Estimates from a network trained on simulations for materials that may not exist (not first-principles results)

ML-r2SCAN+rVV10 run on BeAl₂Se₄ (No. 82) finished: cohesive energy of the solid = 4.15 eV per atom
ML-r2SCAN run on Hf₆OsZn₅ (No. 71) finished: spectral extent of optical hyperbolicity = 0.000 eV
ML-r2SCAN+U run on Ra₂FeGe₂O₇ (No. 113) finished: 66 component of the elastic stiffness tensor in Voigt notation = 36.3 GPa
ML-r2SCAN+rVV10 shifted to the HSE06 gap run on SrBa₂As₂ (No. 164) finished: estimated E_onset − E_g = 0.442 eV
ML-r2SCAN run on Sr2RhAuAl4 (Amm2) finished: imaginary part of the interband dielectric function at 5 eV = 4.83
ML-r2SCAN run on benitoite-type barium zirconium trisilicate finished: maximum shear piezoelectric charge constant = 2.19 pC/N
ML-r2SCAN run on Ba₂CaOsO₆ (No. 81) finished: absolute DOS spin polarization at E_F = 91.5 %
ML-r2SCAN run on Ag₂FeIr (No. 225) finished: L* = 82.8